Machine-learning estimates, not calculations

GaN, Fe_Ga–Mn_Ga center
functional: ML-estimated HSE
E_b ((Fe_Ga-Mn_Ga)⁰ from Fe_Ga⁰ + Mn_Ga⁰, energy released on pairing): 0.22 eV

alpha-quartz SiO₂ (P3₂21), Fe_Si–P_Si center
functional: ML-estimated HSE
E_b ((Fe_Si-P_Si)⁺¹ from Fe_Si⁰ + P_Si⁺¹, energy released on pairing): 0.31 eV

4H-SiC (P6₃mc), La_C–Crᵢ center
functional: surrogate HSE
E_b ((La_C-Crᵢ)⁺⁴ from La_C⁺² + Crᵢ⁺², energy released on pairing): -0.05 eV

monoclinic ZrO2 (P21/c), Ge on Zr's site next to interstitial Ni
functional: ML-HSE
E_b (E_F at midgap, energy released on pairing): 0.71 eV

monoclinic Ga₂O₃, Cl_O–Li_Ga center
functional: ML-HSE
E_b (E_F at midgap, energy released on pairing): 1.67 eV

ZnGaInO₄ (P2/m), Be_In–Se_O center, an ordered alloy
functional: ML-predicted HSE
E_b ((Be_In-Se_O)⁺³ from Be_In⁺¹ + Se_O⁺², energy released on pairing): 2.79 eV

diamond cubic Si (Fd-3m), N on Si's site next to interstitial Co
functional: ML-HSE
E_b (neutral defects, energy released on pairing): 1.74 eV

monoclinic HfO₂ (P2₁/c), Be_Hf–Lu_Hf center
functional: ML-predicted HSE
E_b ((Be_Hf-Lu_Hf)⁺¹ from Be_Hf⁺¹ + Lu_Hf⁰, energy released on pairing): 1.22 eV

alpha-Al2O3 (R-3c), F on O's site next to Li on Al's site
functional: estimated HSE
E_b ((F_O-Li_Al)⁺¹ from F_O⁺¹ + Li_Al⁰, energy released on pairing): 0.86 eV

tetragonal rutile SnO₂, Na_Sn–Se_O center
functional: ML-HSE
E_b (neutral defects, energy released on pairing): 3.7 eV

AlN, Mn_Al–V_N center
functional: ML-HSE
E_b ((Mn_Al-V_N)⁺² from Mn_Al⁺¹ + V_N⁺¹, energy released on pairing): 0.8 eV